# Approximate values from a learned model for materials that may not exist (not calculations)

With ML-DFT (r2SCAN), we obtain for Cs<sub>3</sub>Li<sub>2</sub>F<sub>5</sub> (I4/mmm) a hole mass (in the ab plane) of 3.3 m_e.